Surrogate-model predictions

ML-predicted r2SCAN+rVV10 gives Fm-3m Cu(111) on I-42d SiO2(001) (remark: this method failed a lab check: work of separation) a work of separation of 1.43 J m-2.
ML-predicted r2SCAN+rVV10 predicts that Pnma NiSi (011)/Pmmn TaNi3 (001) has a work of separation of 3.83 J m-2.
ML-predicted r2SCAN+rVV10 gives Fm-3m ZrN (100)/F-43m ScPtSb (110) (remark: this method failed a lab check: work of separation) a work of separation of 1.72 J m-2.
ML-predicted r2SCAN+rVV10 gives Pm-3m Ti3AlC (111)/Pm-3m LaPb3 (100) a work of separation of 2.34 J m-2.